| Formula | Symmetry | System | Method | Remark | Result |
|---|---|---|---|---|---|
| C2/m AlWO4 (20-1)/F-43m AlSb (110) junction | - | - | ML-r2SCAN+rVV10 | this method failed a lab check | work of separation 0.94 J/m² |
| interface between Au2Bi and H-terminated diamond (111) | - | - | ML-r2SCAN with HSE06 band edges | this method failed a lab check | Φ_Bn 4.76 eV |
| Pm-3m PrHg (110) on P6_3mc ZnO (10-10) | - | - | ML-r2SCAN+rVV10 with HSE06 band edges | this method failed a lab check; 4f levels left out | Φ_Bn -0.22 eV |
| Ag2InBSe4 | P1, No. 1 | (0 0 1) face | ML-r2SCAN+rVV10 | - | γ_surf 0.46 J/m² |
| CoCuSN | P21/c | - | ML-DFT-r2SCAN | - | mean linear CTE at 300 K 9.4 ppm/°C |
| Y2NiGa | P2_1/m, No. 11 | - | ML-r2SCAN+rVV10 | - | shear modulus μ 25.6 GPa |
| Sr7CaMg2Zn14Sb16 | Ibca, No. 73 | - | ML-r2SCAN+rVV10 | without LO-TO splitting | highest phonon wavenumber at q = 0 (without LO–TO splitting) 244 cm⁻¹ |
| La6Zn2Cd | P4_2/mnm, No. 136 | - | ML-r2SCAN+rVV10 | - | formation enthalpy -0.21 eV/atom |
| Ca5AgZn4 | P4/mmm, No. 123 | - | ML-DFT-r2SCAN | - | Drude plasma frequency 5.64 eV |
| Ca2Si2AsP3 | C2, No. 5 | - | ML-DFT-r2SCAN | - | ε(0) 16.6 |
| Li5Si3AgSb2As2 | P-4m2, No. 115 | Sb antisite on the Ag site | ML-DD-RSH-CAM | further charges may be stable | (1+/0) thermodynamic transition level above the valence band edge 0.53 eV |
| Cd2SiTe4 | P6_422, No. 181 | As replacing Te | an ML model of the study of a defect (r2SCAN+rVV10, against HSE06's band edges) | further charges may be stable | defect formation energy at mid-gap under the most favorable growth conditions 0.77 eV |
| Ce (001) in contact with ZrO2 (001) (baddeleyite structure) | - | - | ML-r2SCAN+rVV10 with HSE06 band edges | - | Φ_Bn 0.76 eV |
| K3MnRh3S8 | R-3m, No. 166 | S antisite on the Mn site, in the growth that favours it most | ML-r2SCAN with HSE06 band edges | further charges may be stable | formation energy (E_F = E_g/2) 1.54 eV |
| Zn8Al15BO32 | R-3m, No. 166 | interchange of one Zn atom and one Al atom, charge: 0 | ML-DFT-r2SCAN | - | site-exchange energy for two neighboring atoms 0.55 eV |
| Mn2HfSe6 | P-3m1, No. 164 | - | ML-r2SCAN+rVV10 | - | bulk modulus 35.7 GPa |
| Fr4U2Cu3AgS8 | P-1, No. 2 | - | ML-DFT-r2SCAN | - | formation enthalpy -1.25 eV/atom |
| LaPd2In | Cm | - | ML-DFT-r2SCAN | - | Drude plasma frequency 3.88 eV |
| MgY2Zn3 | P6/mmm, No. 191 | - | ML-r2SCAN+rVV10 | - | bulk modulus 66 GPa |
| Fr2SrF4 | I4/mmm, No. 139 | - | ML-DFT-HSE06 | - | predicted electronic band gap 7.05 eV |
| melt-quenched amorphous Zr–La–Si–Hf–O (12.2 at.% Zr, 9.4 at.% La, 7 at.% Si, 6.3 at.% Hf and 65.1 at.% O) | - | - | ML-DFT-r2SCAN | a learned potential made the glass | static relative permittivity 18.7 |
| body-centered cubic Mo | - | Y at infinite dilution | ML-DFT-r2SCAN | - | enthalpy of solution from the pure element 1.68 eV |
| Mn3Ga2Ge | P4/mbm, No. 127 | - | ML-DFT-r2SCAN | - | bulk modulus 87 GPa |
| MoNb3C4 | Pm-3m, No. 221 | - | ML-DFT-r2SCAN | - | bulk modulus 322 GPa |
| amorphous Y91Ta9 oxide | - | - | ML-r2SCAN+rVV10 | a learned potential made the glass | formation energy per atom (E_form) -3.75 eV/atom |
| TiSnMo3WO16 | P-1, No. 2 | O vacancy | ML-r2SCAN with HSE06 band edges | further charges may be stable | (1+/0) thermodynamic transition level above the valence band edge 3.44 eV |
| Cr (100)–monolayer Bi2Te3 interface | - | - | ML-r2SCAN+rVV10 | - | unrelaxed work of separation W_sep 4.30 J/m² |
| I41/a SrMoO4(112) on Fd-3m Si(110) | - | - | ML-r2SCAN+rVV10 with HSE06 band edges | - | VBO (film − the substrate) -4.32 eV |
| Sc (10-10)–monolayer phosphorene interface | - | - | ML-r2SCAN+rVV10 with HSE06 band edges | this method failed a lab check | Φ_Bn 1.03 eV |
| PdPtO3F | Ima2, No. 46 | - | ML-r2SCAN+U | - | CBM effective mass 1.40 mₑ |
| YFe4B4 | P42/nmc | B migration by the interstitial mechanism, path: the easiest | ML-r2SCAN on a learned potential's paths | - | migration barrier E_m 1.08 eV |
| Pt3Ta gate electrode on amorphous Al2O3, with 2 O/nm² at the interface | - | - | ML-DFT-r2SCAN | a learned potential made the glass | unrelaxed work of separation 2.36 J/m² |